Cu(100)/monolayer PdSe2 contact; ML-r²SCAN+rVV10; energy per unit area to separate the interface into unrelaxed slabs 2.01 J m⁻²
SrV6Zn2O18 (No. 60), temp. 300 K; ML-r²SCAN+U; lattice thermal conductivity κ_pure of isotopically pure material 1.42 W m-1 K-1
Sr2Tl2O2Te3 (C2/m), Tl and Sr on each other's sites, charge: 0; ML-r²SCAN+rVV10; antisite pair formation energy (nearby sites) 0.95 eV
CuSi2O3 (No. 9), (0 1 0)-oriented surface; ML-r²SCAN; IP 5.08 eV
LuVO4 (No. 88), (1 0 1)-oriented surface; ML-r²SCAN; surface energy 1.21 J m⁻²
Sr2CrNbS6 (No. 12), migration of the S vacancy, ion charge: -2, path: the easiest; ML-HSE06 on a learned potential's paths; E_mig 0.71 eV
Zr2O(SO4)3 (No. 167); ML-r²SCAN; high-frequency dielectric constant ε∞ 2.85
melt-quenched amorphous Ge15S41Si8Te36; ML-HSE06 (remark: a learned potential made the glass); predicted bandgap without tail states 1.89 eV